However they are worded, all statements below give machine-learned estimates of the named method's results, not calculations or measurements. Some random noise has been added.

The ML-estimated HSE06 number for the capture energy (drop in energy on adding one neutral interstitial to the neutral cluster) of the defect in germanium made by adding the H interstitial to the AsV cluster is about 2.2 eV.
Applied to the first-neighbour pair formed by As on the Ge sublattice and the Zr-on-Ge substitution in SiGe, ML-estimated HSE06 gives the complex binding energy (sum of the two neutral formation energies minus that of the neutral pair) as 0.8 eV.
For the pair binding strength (energy by which the neutral pair lies below its separate neutral constituents) for the Ta interstitial and interstitial Sc in adjacent positions in the SiGe (F-43m) lattice, the ML-estimated HSE06 value is about 1.23 eV.
The ML-estimated HSE06 result for the full dissociation energy (cost of separating the cluster into a vacancy and individual dopants, all neutral) of a vacancy whose nearest neighbours include one Mg and one Sb in silicon is 4.3 eV.
When the nearest-neighbour configuration of one Ni atom in place of a host Ge atom and an interstitial Ta atom in germanium (remark: all defects neutral) is treated with ML-estimated HSE06, the pair binding energy is 2.32 eV.
The table lists the ML-estimated HSE06 defect-pair binding energy (all species neutral, positive for attraction) for the W-on-Si substitution and an interstitial Ag atom in adjacent positions in the SiGe (F-43m) lattice as about 1.3 eV.
In the ML-estimated HSE06 description of a complex of a substitutional Ni atom and O at an interstitial site at nearest-neighbour separation in germanium, the neutral binding energy (referenced to the two isolated neutral defects, positive if pairing is favoured) is about 0.5 eV.
Going by ML-estimated HSE06, the complex binding energy (sum of the two neutral formation energies minus that of the neutral pair) for a single Ag interstitial paired with substitutional W on the Si site at nearest-neighbour distance in Si should be 3.23 eV.
Next is SiGe containing substitutional P on the Si site and the Ag_Si substitutional defect as nearest neighbours, where ML-estimated HSE06 puts the defect-pair binding energy (all species neutral, positive for attraction) at 0.9 eV.
The ML-estimated HSE06 result for the trapping energy (energy released when the neutral cluster binds one more neutral interstitial) of interstitial Hf held at the P3V cluster in Si (Fd-3m) is about 3.00 eV.
For W at an interstitial site held at a cluster of two Ga substituted next to a vacancy in silicon, ML-estimated HSE06 gives the interstitial detachment energy (cost of moving the added interstitial far from the cluster, all species neutral) as about 2.4 eV.
